CuAl2-structured Ta₂Si(112) with an Ir(111) overlayer
functional: ML-r²SCAN+rVV10
remark: this method failed a lab check
interface separation energy: 5.31 J m⁻²